Properties predicted by machine learning for possibly hypothetical materials

I4/mmm TaNi2(001) on F-43m BAs(100)
functional: ML-r²SCAN+rVV10
remark: this method failed a lab check
interface separation energy: 3.36 J m-2

CoSi2Ge2O3 in Ibam
functional: ML-r2SCAN
incompressibility: 71 GPa

bilayer FeC2N2S2
functional: ML-r²SCAN+rVV10
remark: this method failed a lab check
separation work: 0.217 J m-2

glassy Ga26Ge11Se63
functional: ML-r2SCAN
remark: a learned potential made the glass
dielectric constant κ (static): 10.8

RhMgAs in Pnma, (100) surface
functional: an ML model of the study of adsorption in HSE06 (starting from r²SCAN's structures)
hybrid-DFT (HSE06) adsorption energy for *O: 0.02 eV

AuSn(10-11) deposited on HfSi(110)
functional: ML-r²SCAN+rVV10
remark: this method failed a lab check
interface separation energy: 2.30 J m-2

Re(0001)/1L BiOBr junction
functional: ML-r²SCAN+rVV10 with HSE06 band edges
remark: this method failed a lab check
electron injection barrier: -0.53 eV

glassy Si0.82Y0.18O0.955N0.637
functional: ML-r2SCAN
remark: a learned potential made the glass
dielectric constant κ (static): 8.4

Sr7Zr(FeO3)6 in R-3
functional: ML-r2SCAN
ion-clamped dielectric constant: 4.75

K3GdSc2O6(10-1) surface in C2/m
functional: ML-r2SCAN
valence band maximum below the vacuum level: 3.81 eV

CuInS2(110)/ZnSiAs2(101) junction
functional: ML-r²SCAN+rVV10 with HSE06 band edges
VBO (film relative to the substrate): -0.44 eV

SeBr2F2 in P1
functional: ML-r²SCAN+U+rVV10
heat of formation: -0.94 eV atom⁻¹

glassy Al63W5H32 (mass density 2.313 g cm⁻³)
functional: ML-r²SCAN+rVV10
remark: a learned potential made the glass
modulus of elasticity in tension: 113 GPa

Dy3Fe3Cu4Ge5 in P4/nmm
functional: ML-r2SCAN
plasma energy ħω_p: 2.43 eV

Si2CO2 in P1
functional: ML-r2SCAN
hole eff. mass: 3.3 mₑ

TiS on an α-Ga2O3(0001) substrate
functional: ML-r²SCAN with HSE06 band edges
remark: this method failed a lab check
electron injection barrier: 0.18 eV

GaN in F-43m, Si on Ga's site
functional: ML-HSE06
remark: further charges may be stable
E(+1/0) - E_VBM: 2.98 eV

β-In0.5Ga1.5O3/β-Al1.25Ga0.75O3 on β-Ga2O3(001)
functional: an ML model of a dielectric-dependent hybrid + SOC
remark: this method failed a lab check
CBO (second layer relative to the first layer): 1.42 eV

amorphous In9Se82Te9
functional: ML-r²SCAN with HSE06's shift
remark: a learned potential made the glass; this method failed a lab check
predicted optical band gap Eg from the Tauc plot: 1.12 eV

CeNbSbO6 in P42nm
functional: ML-r²SCAN+U and HSE06
ion-clamped dielectric constant: 5.44

Ca2Zn2As2O in I4/mmm
functional: ML-r2SCAN
ε(0): 23.1

face-centered cubic Pd, single manganese impurity atom
functional: ML-r2SCAN
solution energy relative to the elemental solute: -1.64 eV

glassy As58Se5S37
functional: ML-r²SCAN+D3
remark: a learned potential made the glass
energy of formation: 0.00 eV atom⁻¹

Co3Mn(PO4)4 in Pm, (101) surface
functional: an ML model of the study of adsorption in HSE06 (starting from r²SCAN's structures)
E_ads of OH (HSE06): 1.60 eV

VRuNiGe in I-4m2
functional: ML-r2SCAN
incompressibility: 229 GPa

monolayer HfSe2 on Tl(10-10)
functional: ML-r²SCAN+rVV10
unrelaxed separation energy per unit area: 0.48 J m-2

Cr2CoRh9 in P4/mmm
functional: ML-r2SCAN
plasma energy ħω_p: 5.30 eV

glassy (SiO2)0.591(Al2O3)0.136(TiO2)0.17(ZrO2)0.102
functional: ML-r²SCAN with HSE06's shift
remark: a learned potential made the glass; this method failed a lab check
predicted optical band gap Eg from the Tauc plot: 4.58 eV

BaMgCoF6 in C2/c
functional: ML-r²SCAN+U
remark: without LO-TO splitting
highest-frequency Γ mode without LO–TO splitting: 499 1/cm

Fe4CuSb16Au3 in F-43m
functional: ML-r2SCAN
incompressibility: 71 GPa

Na2Hf(OH)6 homobilayer
functional: ML-r²SCAN+rVV10
remark: this method failed a lab check
separation work: 0.456 J m-2

Ca4PtAu2Ga in P63
functional: ML-r2SCAN
plasma energy ħω_p: 2.98 eV